Machine-learning estimates, not calculations

1. MgO (space group Fm-3m), Re on Mg's site next to interstitial F: surrogate HSE06 defect-pair binding energy for Re_Mg(0) + F_i(-1) → Re_Mg–F_i(-1) 0.28 eV
2. rhombohedral LaAlO3, interstitially diffusing Mn in the 0 charge state: estimated r2SCAN activation energy for migration 1.4 eV
3. wurtzite AlN, Zr_Al-K_i pair: ML-HSE06 binding energy (Fermi level at mid-gap) -0.37 eV
4. SrTiO3 (space group I4/mcm), interstitial P atoms carrying total charge -1, tetragonal: ML-predicted HSE06 migration barrier 1.25 eV
5. wurtzite ZnO (space group P63mc), Al in place of one Zn atom next to a Ge atom occupying a Zn site: ML-HSE06 (remark: shallow levels aren't counted) +3/+2 ionization level above the VBM 1.93 eV
6. rutile TiO2, nearest-neighbor pair of the O vacancy and substitutional C on the O sublattice: ML-estimated HSE06 energy gain upon C_O(-2) + v_O(+2) → C_O–v_O(0) 0.51 eV
7. 3C-SiC (space group F-43m), As_Si-N_i complex: ML-estimated HSE06 energy released by the reaction As_Si(+1) + N_i(-1) → As_Si–N_i(0) 0.57 eV
8. beta-Ga2O3, Mg in place of one Ga atom next to interstitial N: estimated HSE06 (remark: shallow levels aren't counted) energy of the +2/+1 transition above the valence band top 0.44 eV